Surrogate-model predictions

Q: What does ML-predicted r2SCAN+rVV10 give for a monoclinic BaBiO3(010)/hexagonal CrSi2(10-10) stack?
A: The interfacial work of separation is 3.3 J m⁻².

Task: estimate the ML-predicted r2SCAN+rVV10 result for a monoclinic MoTe2(001)/orthorhombic Ag2GeS3(110) stack (remark: this method failed a lab check: work of separation).
Answer: interfacial work of separation 0.3 J m⁻²

Q: What does ML-predicted r2SCAN+rVV10 give for Pm-3m YbPd(111) on Pmmn RuB2(001)?
A: The interfacial work of separation is 3.1 J m⁻².

Task: estimate the ML-predicted r2SCAN+rVV10 result for a tetragonal TiSb2(110)/orthorhombic Ag2SeO4(111) stack (remark: this method failed a lab check: work of separation).
Answer: interfacial work of separation 1.4 J m⁻²

Task: estimate the ML-predicted r2SCAN+rVV10 result for Pb(111) on InTaO4(010) (wolframite structure) (remark: this method failed a lab check: a work of adhesion's change between two substrates).
Answer: interfacial work of separation 0.7 J m⁻²

Task: estimate the ML-predicted r2SCAN+rVV10 result for P-3m1 Ni2In3(10-10) on Pnma YAlO3(110) (remark: this method failed a lab check: work of separation).
Answer: interfacial work of separation 1.3 J m⁻²

Q: What does ML-predicted r2SCAN+rVV10 give for a cubic PdSb2(100)/tetragonal Ti4O5(001) stack?
A: The interfacial work of separation is 1.4 J m⁻².

Q: What does ML-predicted r2SCAN+rVV10 give for a tetragonal Hf2Ge(211)/cubic CdO(100) stack (remark: this method failed a lab check: work of separation)?
A: The interfacial work of separation is 2.6 J m⁻².

Q: What does ML-predicted r2SCAN+rVV10 give for a cubic Ir3Ge7(110)/hexagonal SrAs(10-10) stack (remark: this method failed a lab check: work of separation)?
A: The interfacial work of separation is 1.7 J m⁻².

Q: What does ML-predicted r2SCAN+rVV10 give for a cubic Cs2PtCl6(110)/cubic Cu2O(110) stack?
A: The interfacial work of separation is 0.5 J m⁻².

Task: estimate the ML-predicted r2SCAN+rVV10 result for a tetragonal NbP(001)/rhombohedral NaHF2(11-20) stack (remark: this method failed a lab check: work of separation).
Answer: interfacial work of separation 0.9 J m⁻²

Task: estimate the ML-predicted r2SCAN+rVV10 result for I-42m Cu2CdSiTe4(001) on Cmce Ba2PdF6(100).
Answer: interfacial work of separation 0.5 J m⁻²

Q: What does ML-predicted r2SCAN+rVV10 give for a monoclinic Pt6Si5(001)/hexagonal CuI(10-10) stack (remark: this method failed a lab check: work of separation)?
A: The interfacial work of separation is 1.2 J m⁻².

Q: What does ML-predicted r2SCAN+rVV10 give for an orthorhombic LaInO3(001)/tetragonal NiSi3P4(102) stack?
A: The interfacial work of separation is 1.5 J m⁻².

Task: estimate the ML-predicted r2SCAN+rVV10 result for Fm-3m CoSi2(111) on P6/mmm TaB2(0001).
Answer: interfacial work of separation 4.2 J m⁻²

Q: What does ML-predicted r2SCAN+rVV10 give for a tetragonal CuGaSe2(110)/tetragonal CdZnTe2(100) [zincblende (110)] stack?
A: The interfacial work of separation is 0.2 J m⁻².